Recall that the ML-estimated work function of K10ZnSb4 is 2.02 eV.
The ML-estimated bandgap of Ge2TeS4 has a value of 2.27 electron volts.
Among its properties, CoAl2S4 has an ML-estimated static dielectric constant of 14.
We note that Cd3SO2 has an ML-estimated band gap of 1.67 eV.
Quick answer: Li2CsH10IO10 has a room-temperature ML-estimated mean atomic volume of 11.26 Å³.
RbNF4 is characterized by a room-temperature ML-estimated band gap of 4.63 eV.
Property summary for CsNi2Cl5: ML-estimated formation energy, -1.53 eV/atom.
Just to confirm, the room-temperature ML-estimated thermal conductivity of As8Te2.43S5.67 is 1.38 W/(m K).
Short answer: ML-estimated band gap of BiCuOS0.1Se0.9 is 0.77 eV.
Mg2Ni5B2Pd is described by an ML-estimated indentation hardness of 8.1 GPa.